Predictions of a model fitted to DFT for real and hypothetical materials (not simulated directly)

compound; theory; remark; EWF [eV]
crystalline IrNi on amorphous HfSiO4; ML-r²SCAN; "a learned potential made the glass; this method failed a lab check"; 5.2
GaPb/a-ZrO2 interface, with 7 O/nm² at the interface; ML-r²SCAN; "a learned potential made the glass; this method failed a lab check"; 4.6
crystalline Zr3WTi4/a-Al2O3 interface, with 2 O/nm² at the interface; ML-r²SCAN; "a learned potential made the glass; this method failed a lab check"; 3.6
crystalline PdRe/a-SiO2 interface; ML-r²SCAN; "a learned potential made the glass; this method failed a lab check"; 4.6